Estimates from a network trained on simulations for known or invented materials.

Formula & Symmetry & System & Method & Isochoric heat capacity per unit volume [MJ/(m³ K)] \\
\hline
KSb(PO4)2 & R-3 & at 300 K & ML-r²SCAN & 2.0 \\